A machine-learned model estimated all of the following values to approximate the stated functional; they are not calculations or measurements. Some random noise has been added.

Turning to Pd on Ge's site next to Y on Ge's site in zinc-blende SiGe (F-43m, an ordered alloy), the ML-estimated HSE06 hybrid DFT pairing energy (isolated defects minus complex) for neutral defects amounts to 1.3 eV.
Density functional theory with ML-estimated HSE06 hybrid DFT puts the complex binding energy for neutral defects (> 0 is attractive) for the cobalt-tellurium pair (CoGe–TeGe) in Ge at about 2.07 eV.
If you need the total cluster binding energy for the vacancy-dopant cluster BeSe3V in diamond cubic Si (Fd-3m) (remark: all defects neutral), ML-estimated HSE06 hybrid DFT gives 9.96 eV.
The value we adopt for the ML-estimated HSE06 hybrid DFT binding energy (positive if they attract) (between neutral defects) of the scandium–zinc complex (Sc_Si–Zn_Si) in zinc-blende SiGe (ordered alloy) is 0.6 eV.
Note on As substituting for Si complexed with Ni substituting for Si in zinc-blende Si0.5Ge0.5 (ordered arrangement of the alloy atoms): binding energy for neutral pair from neutral constituents (energy cost of separating the pair) with ML-estimated HSE06 hybrid DFT is 1.1 eV.
For the Nb(Ge)-Hfᵢ complex in diamond-cubic germanium (Fd3̄m, cubic), the E_bind (energy released on pairing) for neutral pair from neutral constituents at the ML-estimated HSE06 hybrid DFT level of theory is 1.8 eV.
The binding energy (positive if they attract) (between neutral defects) for the Ca–N complex (Ca<sub>Ge</sub>–N<sub>i</sub>) in α-Ge, according to ML-estimated HSE06 hybrid DFT, is 1.8 eV.
What does ML-estimated HSE06 hybrid DFT give for the binding energy (positive if they attract) (between neutral defects) of the oxygen–yttrium complex (O<sub>Ge</sub>–Y<sub>Ge</sub>) in Ge? 3.2 eV.
[ML-estimated HSE06 hybrid DFT] The E_bind (positive means attraction) for neutral defects for a Sn–F defect pair (Sn_Si–F_i) in zinc-blende Si0.5Ge0.5 (an ordered alloy) is 1.07 eV.
